Formula, Symmetry, Case, Functional, Remark, Result
HoKTe2, "R-3m, rhombohedral", "(10-14) slab, from the bulk band edges", ML-r²SCAN+rVV10, 4f levels left out, ionization potential (IP) 4.70 eV
Cu3O, "Amm2, orthorhombic", -, ML-r2SCAN, -, average linear thermal expansion coefficient at 300 K 11.3 ppm/°C
IrGa2Cu3O6, "C2/m, monoclinic", (001) slab, an ML model of the study of adsorption in HSE06 (starting from r²SCAN's structures), -, adsorption energy E_ads of H2O calculated with the HSE06 hybrid functional -1.08 eV
GaZn2CuSe4, "I-42m, tetragonal", -, ML-QSGW, -, estimated band gap 2.45 eV